Estimates, from a fitted model

ML-estimated direct band-gap energy [eV]
K6TeH4 is 4.05
AsCuS2 is 1.61
TmS3 is 2.33
AlCuHg2S4 is 1.34
Ag5(AsO4)Se is 1.52
VOsSe2 is 0.51
ZrNF is 3.60
O2PbSn is 2.37
Ca2BiSbO6 (R-3) is 4.02
EuO0.8S0.2 is 1.13
La6SO12 is 5.45
CrWO6 is 2.49
Ge0.25Si0.75C is 3.99
Cs2Tl2TeAs2S7 is 2.26
Ag4RhAu3O8 is 1.36
Ta0.5Hf0.7N0.3O1.5 is 1.98
GeS0.3Se0.7 is 1.31
K3Nb2AsTe11 is 0.97
GeS0.05Se0.95 (Pnma) is 1.21
La2KH3O5 is 5.35
IrIn3As3 is 0.75
MnSi2 is 0.85
Sn0.74In0.26S is 1.47
SrHfTlAgS4 is 2.42
SnB6 is 1.69
CoCuS2 is 1.00
Rb3As2Cl9 is 3.39
SrYbRbSe3 is 1.69
Na3AlFeAgS5 is 1.91
Ge3As0.7N3.3 is 3.22
Zr0.9215Hf0.0485Se2 is 1.52
Nb0.98O0.02Cu3Se4 is 2.44